Values estimated by a neural network (not simulated directly)

| crystal | space group | system | functional | remark | result |
|---|---|---|---|---|---|
| V2Ru3In | P4/mmm | - | ML-r²SCAN | - | shear modulus 92 GPa |
| orthorhombic Hf3CBi | Cmcm, #63 | neutral vacant carbon site, C-rich conditions | ML-r²SCAN | - | defect formation enthalpy ΔH_f 2.92 eV |
| tetragonal LiNa2InSe4 | I-42m, #121 | sodium on the lithium site | ML-HSE | further charges may be stable | charge-state transition level (1+/0) referenced to the VBM 0.19 eV |
| glassy Te67Si23S10 | - | - | ML-r2SCAN+D3 | a learned potential made the glass | predicted band gap (tail states excluded) 1.26 eV |
| glassy H54B30C9Cr7 | - | - | ML-r²SCAN | a learned potential made the glass; the modulus is about 15% above a fully relaxed glass's | E-modulus 107 GPa |
| orthorhombic Mg6ScHf5N12 | F222, #22 | - | ML-r²SCAN | - | formation enthalpy -1.60 eV atom⁻¹ |
| a-Zr0.8Y0.2O1.5 deposited on 4H-SiC | - | - | ML-r2SCAN with hybrid band edges | a learned potential made the glass; this method failed a lab check | electron tunneling barrier 0.15 eV |
| monoclinic Ca2Cr2O7 | C2/m, #12 | - | ML-r2SCAN+U | - | formation enthalpy -2.50 eV atom⁻¹ |